crystal  method  remark  ω_max(Γ) [cm⁻¹]
cubic Nd2O3  ML-PBE0  without LO-TO splitting  550